Estimated by a model fitted to DFT

crystal  functional  remark  work of separation [J/m²]
Cmcm tantalum(V) nitride (001) with a Fm-3m thorium dioxide (111) overlayer  estimated r²SCAN+rVV10  -  1.4
P63/mmc vanadium aluminum carbide (0001) with a Pm-3m Ti3AlN (111) overlayer  estimated r²SCAN+rVV10  -  5.4
I4/mcm Pt3Ge (101) with a P4/mmm CuAu (101) overlayer  estimated r²SCAN+rVV10  -  2.8
Pa-3 PdAs2(110) on Pm-3m RbCaF3(110)  estimated r²SCAN+rVV10  this method failed a lab check: work of separation  0.6
Fd-3m zinc gallate (110) with a P6/mmm tantalum diboride (10-11) overlayer  estimated r²SCAN+rVV10  this method failed a lab check: work of separation  1.5
I4/mcm Mo5Si3(110) on P213 RuSi(100)  estimated r²SCAN+rVV10  this method failed a lab check: work of separation  4.1
F-43m boron nitride (100) with a P6/mmm vanadium diboride (10-12) overlayer  estimated r²SCAN+rVV10  this method failed a lab check: work of separation  3.2
Fm-3m sodium fluoride (100) with a Pm-3m SmRh (100) overlayer  estimated r²SCAN+rVV10  this method failed a lab check: work of separation  0.7